Predictions of a model fitted to DFT (not simulated directly)

LaCuGa (Pnma, orthorhombic) by ML-r²SCAN → lowest of the three principal unscreened plasma energies 2.7 eV
NiFeRhSi (Pmn21) by ML-r²SCAN → C66 87 GPa
Bi2CaHfO6 (R3, rhombohedral) by ML-r²SCAN+U shifted to the HSE06 gap → ideal PCE at 0.5 μm absorber thickness (direct transitions only) 0 %
Bi4Ti12N9 (C2/m) by ML-r²SCAN → DOS at the Fermi level 0.50 per eV per atom